Surrogate-model predictions

compound	method	remark	result
Fm-3m Cu (100)/F-43m InSb (110) junction	surrogate r²SCAN+rVV10	this method failed a lab check: work of separation	separation work 1.54 J m⁻²
Fm-3m K2Te(110) on P41212 SiO2(100)	surrogate r²SCAN+rVV10	-	separation work 1.45 J m⁻²
P4/mmm MnPt(110) on Fm-3m HoS(100)	surrogate r²SCAN+rVV10	-	separation work 1.99 J m⁻²
Fm-3m ThN (100)/Fm-3m MgS (100) junction	surrogate r²SCAN+rVV10	this method failed a lab check: work of separation	separation work 1.66 J m⁻²
I4/mmm Sr4As2O (101)/P63/mmc BN (0001) junction	surrogate r²SCAN+rVV10	-	separation work 0.38 J m⁻²
Pm-3m SrMg(100) on Pnma SrNbO3(010)	surrogate r²SCAN+rVV10	-	separation work 2.12 J m⁻²
I-4 Ti3Ge (110)/I4/mmm In (101) junction	surrogate r²SCAN+rVV10	-	separation work 2.08 J m⁻²
Pm-3m SrMg(100) on F-43m InSb(100)	surrogate r²SCAN+rVV10	this method failed a lab check: work of separation	separation work 1.83 J m⁻²
I4/mmm Pt2Si (112)/C2/m TaAs2 (20-1) junction	surrogate r²SCAN+rVV10	-	separation work 2.21 J m⁻²
CuZn(110) on YAlO3(100) (orthorhombic perovskite structure)	surrogate r²SCAN+rVV10	this method failed a lab check: a work of adhesion's change between two substrates	ideal work of separation (W_sep) 1.11 J m⁻²
Imma BaAg2 (011)/P-3m1 Sc2C (10-10) junction	surrogate r²SCAN+rVV10	-	separation work 1.48 J m⁻²
I-42d CdSnAs2 (100)/Ima2 Ba2In2O5 (100) junction	surrogate r²SCAN+rVV10	-	separation work 2.06 J m⁻²
Pm-3m NbRh3 (110)/P63/mmc Nb2GaC (0001) junction	surrogate r²SCAN+rVV10	-	separation work 5.53 J m⁻²
Fd-3m ZrW2 (111)/Fm-3m HoS (100) junction	surrogate r²SCAN+rVV10	-	separation work 2.46 J m⁻²
Pnma PdGe (111)/Fm-3m ThO2 (111) junction	surrogate r²SCAN+rVV10	this method failed a lab check: work of separation	separation work 0.9 J m⁻²
Fm-3m YSb (100)/Cmcm NbB (111) junction	surrogate r²SCAN+rVV10	-	separation work 2.32 J m⁻²